Output of a DFT surrogate for possibly hypothetical materials (not first-principles results).

Formula & Symmetry & Functional & Mean phonon frequency [cm⁻¹] \\
\hline
NiCoSb$_2$ & P$\bar{3}$m1, no. 164 & ML-r²SCAN & 157 \\
ThTe & R3m & ML-r2SCAN+rVV10 & 101 \\
Ba$_6$ScGa(AlO$_3$)$_6$ & R$\bar{3}$, no. 148 & ML-r²SCAN & 366 \\
Ge$_2$PtMoO$_6$ & C2/m, no. 12 & ML-r2SCAN+U & 386 \\
Cd$_3$(BO$_3$)P & P6$_3$/mmc, no. 194 & ML-r²SCAN & 361 \\
FeHfZrS$_5$ & P2$_1$/m, no. 11 & ML-r2SCAN+rVV10 & 218 \\
LaY$_3$S$_6$ & P2$_1$/m, no. 11 & ML-r2SCAN+rVV10 & 192 \\
Na$_3$GaO$_4$ & Pnma, no. 62 & ML-r²SCAN & 309 \\
SrCs4AlSe8 & P-42m & ML-r2SCAN+rVV10 & 114 \\
Ge$_6$BrNO$_2$ & P4/mmm, no. 123 & ML-r²SCAN & 221 \\
Y$_3$Pu$_9$Te$_8$S$_2$O$_6$ & Pm, no. 6 & ML-r²SCAN & 158 \\
Mo$_2$Zn & P$\bar{3}$m1, no. 164 & ML-r²SCAN & 184 \\